Within ML-r²SCAN+rVV10, bilayer Li2CrSe4 (remark: this method failed a lab check) is found to have a reversible work of separation per unit interface area of 0.302 J/m².
bilayer BiCl3 was studied in ML-r²SCAN+rVV10 (remark: this method failed a lab check), where its reversible work of separation per unit interface area equals 0.192 J/m².